β-Al0.5In0.25Ga1.25O3/β-Al1.25Ga0.75O3 interface, strained to β-Ga2O3 (−201); an ML model of a dielectric-dependent hybrid+SOC (remark: this method failed a lab check); hole barrier from the first layer into the second 0.4 eV
β-In0.25Ga1.75O3/β-Al1.5In0.5O3 interface, strained to β-Al1.5Ga0.5O3 (−201); an ML model of a dielectric-dependent hybrid+SOC (remark: this method failed a lab check); hole barrier from the first layer into the second 0.2 eV
CaSnO3/LaScO3 interface, strained to KTaO3 (001); an ML model of a dielectric-dependent hybrid+SOC (remark: this method failed a lab check); hole barrier from the first layer into the second -0.9 eV
Ba0.5Sr0.5TiO3/La0.5Bi0.5ScO3 interface, strained to LaScO3 (001); an ML model of a dielectric-dependent hybrid+SOC (remark: this method failed a lab check); hole barrier from the first layer into the second -0.4 eV
PbHfO3/BiScO3 on SrTiO3(001); an ML model of a dielectric-dependent hybrid+SOC (remark: this method failed a lab check); hole barrier from the first layer into the second 0.0 eV
PbZrO3/KNbO3 interface, strained to KTaO3 (001); an ML model of a dielectric-dependent hybrid+SOC (remark: this method failed a lab check); hole barrier from the first layer into the second 0.8 eV
Sr0.5Pb0.5HfO3/SrZrO3 interface, strained to BaSnO3 (001); an ML model of a dielectric-dependent hybrid+SOC (remark: this method failed a lab check); hole barrier from the first layer into the second 1.2 eV
K0.5Na0.5Nb0.5Sb0.5O3/Sr0.5Ca0.5Hf0.25Sn0.75O3 on YGaO3(001); an ML model of a dielectric-dependent hybrid+SOC (remark: this method failed a lab check); hole barrier from the first layer into the second 0.0 eV
β-AlGaO3/β-Al1.5In0.25Ga0.25O3 interface, strained to β-Al0.25Ga1.75O3 (−201); an ML model of a dielectric-dependent hybrid+SOC (remark: this method failed a lab check); hole barrier from the first layer into the second 0.0 eV
SrTiO3/AgSbO3 interface, strained to BaSnO3 (001); an ML model of a dielectric-dependent hybrid+SOC (remark: this method failed a lab check); hole barrier from the first layer into the second -0.2 eV
SrSnO3/AgTa0.25Nb0.75O3 interface, strained to LaAl0.25In0.75O3 (001); an ML model of a dielectric-dependent hybrid+SOC (remark: this method failed a lab check); hole barrier from the first layer into the second -1.3 eV
PbZrO3/LaAl0.25Lu0.75O3 interface, strained to SrHf0.5Ti0.5O3 (001); an ML model of a dielectric-dependent hybrid+SOC (remark: this method failed a lab check); hole barrier from the first layer into the second 0.3 eV
K0.5Ag0.5NbO3/PbTiO3 on CaSnO3(001); an ML model of a dielectric-dependent hybrid+SOC (remark: this method failed a lab check); hole barrier from the first layer into the second -0.7 eV
BaTiO3/Ca0.5Pb0.5ZrO3 interface, strained to SrTiO3 (001); an ML model of a dielectric-dependent hybrid+SOC (remark: this method failed a lab check); hole barrier from the first layer into the second -0.9 eV
LaGa0.75Sc0.25O3/AgTaO3 interface, strained to NdGaO3 (001); an ML model of a dielectric-dependent hybrid+SOC (remark: this method failed a lab check); hole barrier from the first layer into the second -0.8 eV
β-Al0.25Ga1.75O3/β-Al0.75In0.5Ga0.75O3 interface, strained to β-Al0.75Ga1.25O3 (010); an ML model of a dielectric-dependent hybrid+SOC (remark: this method failed a lab check); hole barrier from the first layer into the second -0.1 eV
ErAlO3/AgTaO3 on LaAlO3(001); an ML model of a dielectric-dependent hybrid+SOC (remark: this method failed a lab check); hole barrier from the first layer into the second -1.0 eV
LaAl0.25Y0.75O3/KTaO3 interface, strained to GdScO3 (001); an ML model of a dielectric-dependent hybrid+SOC (remark: this method failed a lab check); hole barrier from the first layer into the second 0.1 eV
β-Al1.25In0.25Ga0.5O3/β-Al0.5Ga1.5O3 on β-Al0.25Ga1.75O3(010); an ML model of a dielectric-dependent hybrid+SOC (remark: this method failed a lab check); hole barrier from the first layer into the second -0.2 eV
PbHfO3/LaAl0.5Y0.5O3 interface, strained to LaAl0.5Sc0.5O3 (001); an ML model of a dielectric-dependent hybrid+SOC (remark: this method failed a lab check); hole barrier from the first layer into the second 0.9 eV
Ca0.5Pb0.5Zr0.5Hf0.5O3/Ba0.5Sr0.5TiO3 interface, strained to NaSbO3 (001); an ML model of a dielectric-dependent hybrid+SOC (remark: this method failed a lab check); hole barrier from the first layer into the second 1.0 eV
β-Al0.75In0.25GaO3/β-AlGaO3 interface, strained to β-In0.25Ga1.75O3 (010); an ML model of a dielectric-dependent hybrid+SOC (remark: this method failed a lab check); hole barrier from the first layer into the second 0.0 eV
NaSbO3/LaGaO3 interface, strained to Sr0.5Pb0.5Zr0.5Sn0.5O3 (001); an ML model of a dielectric-dependent hybrid+SOC (remark: this method failed a lab check); hole barrier from the first layer into the second -0.4 eV
LaScO3/BiGa0.75In0.25O3 on KNbO3(001); an ML model of a dielectric-dependent hybrid+SOC (remark: this method failed a lab check); hole barrier from the first layer into the second -0.9 eV
β-AlIn0.5Ga0.5O3/β-Al1.25In0.25Ga0.5O3 interface, strained to β-Al0.25In0.25Ga1.5O3 (001); an ML model of a dielectric-dependent hybrid+SOC (remark: this method failed a lab check); hole barrier from the first layer into the second 0.2 eV
LaAl0.25Sc0.75O3/LaInO3 interface, strained to PbZr0.25Sn0.75O3 (001); an ML model of a dielectric-dependent hybrid+SOC (remark: this method failed a lab check); hole barrier from the first layer into the second -0.1 eV
Ba0.5Sr0.5Hf0.25Sn0.75O3/KTaO3 interface, strained to KNbO3 (001); an ML model of a dielectric-dependent hybrid+SOC (remark: this method failed a lab check); hole barrier from the first layer into the second -0.3 eV
LaSc0.75In0.25O3/PbTi0.25Ge0.75O3 interface, strained to SrTiO3 (001); an ML model of a dielectric-dependent hybrid+SOC (remark: this method failed a lab check); hole barrier from the first layer into the second -0.9 eV
K0.5Ag0.5Nb0.75Sb0.25O3/BaTiO3 interface, strained to CaSnO3 (001); an ML model of a dielectric-dependent hybrid+SOC (remark: this method failed a lab check); hole barrier from the first layer into the second -0.1 eV
β-Al0.5In0.25Ga1.25O3/β-AlIn0.5Ga0.5O3 on β-Ga2O3(001); an ML model of a dielectric-dependent hybrid+SOC (remark: this method failed a lab check); hole barrier from the first layer into the second 0.0 eV
β-AlIn0.5Ga0.5O3/β-Al0.5Ga1.5O3 interface, strained to β-Ga2O3 (010); an ML model of a dielectric-dependent hybrid+SOC (remark: this method failed a lab check); hole barrier from the first layer into the second -0.1 eV
LaScO3/LaAl0.75Lu0.25O3 interface, strained to AgTa0.75Nb0.25O3 (001); an ML model of a dielectric-dependent hybrid+SOC (remark: this method failed a lab check); hole barrier from the first layer into the second -0.2 eV